Estimated by a model fitted to DFT

4H-SiC [P63mc], Bi on C's site next to Hf on C's site / ML-predicted HSE06 (remark: shallow levels aren't counted) / (+3/+2) level measured from the valence band maximum 0.63 eV
tetragonal SrTiO3, substitutional C on the Sr sublattice next to Zn at a Sr site / ML-HSE06 / fixed-charge binding energy (q = -4) 0.43 eV